Surrogate-model predictions

| compound | functional | remark | result |
|---|---|---|---|
| I-4 ZnAl2Se4(100) with a P4mm BaTiO3(100) overlayer | ML-estimated r2SCAN+rVV10 | - | work of interfacial separation 0.42 J/m2 |
| P-3m1 La2O2S(0001) with a P6_3/mcm Hf5Ge3(0001) overlayer | ML-estimated r2SCAN+rVV10 | this method failed a lab check: work of separation | work of interfacial separation 1.69 J/m2 |
| Tl(0001) deposited on SnO2(110) | ML-estimated r2SCAN+rVV10 | this method failed a lab check: a work of adhesion's change between two substrates | work of separation (WoS) 1.07 J/m2 |
| P2_13 RuSi(100) with a P4/mmm FePd(001) overlayer | ML-estimated r2SCAN+rVV10 | this method failed a lab check: work of separation | work of interfacial separation 4.7 J/m2 |
| I4/mmm In(001) with a P6_3/mmc Pt2Si3(10-10) overlayer | ML-estimated r2SCAN+rVV10 | - | work of interfacial separation 1.42 J/m2 |
| Fm-3m NaI(100) with a P3_121 IrGe4(10-11) overlayer | ML-estimated r2SCAN+rVV10 | this method failed a lab check: work of separation | work of interfacial separation 0.37 J/m2 |
| P63/mmc Re(10-11) on R-3 ZnPdF6(0001) | ML-estimated r2SCAN+rVV10 | this method failed a lab check: work of separation | work of interfacial separation 4.11 J/m2 |
| I4/mmm WSi2(001) with a P6/mmm YB2(10-11) overlayer | ML-estimated r2SCAN+rVV10 | - | work of interfacial separation 2.85 J/m2 |
| P63/mmc Re(0001) on Pnnm PtGe2(010) | ML-estimated r2SCAN+rVV10 | - | work of interfacial separation 3.2 J/m2 |
| Pnma Cr3C2(001) on Fdd2 Ag2O3(010) | ML-estimated r2SCAN+rVV10 | this method failed a lab check: work of separation | work of interfacial separation 7.57 J/m2 |
| Fm-3m ZrO2(110) with a Pm-3m TbHg(100) overlayer | ML-estimated r2SCAN+rVV10 | this method failed a lab check: work of separation | work of interfacial separation 2.12 J/m2 |
| Pm-3m LaSn3(100) on P4/mmm PdHg(111) | ML-estimated r2SCAN+rVV10 | - | work of interfacial separation 2.23 J/m2 |
| Ama2 Sr2SnS4(100) with a C222_1 Y3TaO7(100) overlayer | ML-estimated r2SCAN+rVV10 | - | work of interfacial separation 1.32 J/m2 |
| Pm-3m RbCaF3(100) with a P4_2/mnm RuO2(110) overlayer | ML-estimated r2SCAN+rVV10 | this method failed a lab check: work of separation | work of interfacial separation 1.18 J/m2 |
| I4_1/amd Mo2N(001) with a P6_3/mmc Ho(0001) overlayer | ML-estimated r2SCAN+rVV10 | - | work of interfacial separation 3.48 J/m2 |
| P-3m1 CaMg2Bi2(0001) with a P4/mmm MnPt(001) overlayer | ML-estimated r2SCAN+rVV10 | this method failed a lab check: work of separation | work of interfacial separation 1.79 J/m2 |
| Pm-3m TmAu(110) with a Pm-3m MgPd(100) overlayer | ML-estimated r2SCAN+rVV10 | - | work of interfacial separation 2.83 J/m2 |
| Ca(111) deposited on Si-terminated CoSi(111) | ML-estimated r2SCAN+rVV10 | this method has passed no lab check, and failed one on pairs that react | work of separation (WoS) 2.61 J/m2 |
| Fd-3m Bi2Ru2O7(111) on Fm-3m Li2Se(111) | ML-estimated r2SCAN+rVV10 | this method failed a lab check: work of separation | work of interfacial separation 0.68 J/m2 |
| P4/nmm ThOS(001) with a P-3m1 MgBe2N2(10-11) overlayer | ML-estimated r2SCAN+rVV10 | - | work of interfacial separation 0.55 J/m2 |
| Im-3m Li(100) with an I4/m Nb21S8(100) overlayer | ML-estimated r2SCAN+rVV10 | - | work of interfacial separation 1.81 J/m2 |
| Pm-3m TiRe(110) with a P4/mcc NbTe4(110) overlayer | ML-estimated r2SCAN+rVV10 | - | work of interfacial separation 2.58 J/m2 |
| I4/mmm ZrAl3(001) with a Fm-3m ErSb(100) overlayer | ML-estimated r2SCAN+rVV10 | - | work of interfacial separation 1.56 J/m2 |
| Pnma CaTiO3(100) with a P6/mmm NbB2(10-11) overlayer | ML-estimated r2SCAN+rVV10 | this method failed a lab check: work of separation | work of interfacial separation 1.18 J/m2 |
| Pm-3m MgPd(100) with a Pm-3m TbHg(111) overlayer | ML-estimated r2SCAN+rVV10 | - | work of interfacial separation 2.75 J/m2 |
| R-3c NdAlO3(10-14) with a P6_3/mmc Nb2AlC(0001) overlayer | ML-estimated r2SCAN+rVV10 | this method failed a lab check: work of separation | work of interfacial separation 2.45 J/m2 |
| P4/mmm TiAl(101) with a P4/mmm Sr2Nb5O9(001) overlayer | ML-estimated r2SCAN+rVV10 | - | work of interfacial separation 1.8 J/m2 |
| I4_1/amd Mg2NF(101) with an I-4 Zr3Te(101) overlayer | ML-estimated r2SCAN+rVV10 | this method failed a lab check: work of separation | work of interfacial separation 1.39 J/m2 |
| R3c BiAlO3(11-20) with a P-43m Cu3TaS4(110) overlayer | ML-estimated r2SCAN+rVV10 | - | work of interfacial separation 1.08 J/m2 |
| Ibam Ba2ZnAs2(010) with a Fm-3m Cu(111) overlayer | ML-estimated r2SCAN+rVV10 | this method failed a lab check: work of separation | work of interfacial separation 1.09 J/m2 |
| Fm-3m ZrO2(111) with a F-43m SiC(111)A overlayer | ML-estimated r2SCAN+rVV10 | - | work of interfacial separation 3.1 J/m2 |
| Ag(001) deposited on corundum-structured In2O3(11−20) | ML-estimated r2SCAN+rVV10 | this method failed a lab check: a work of adhesion's change between two substrates | work of separation (WoS) 1.12 J/m2 |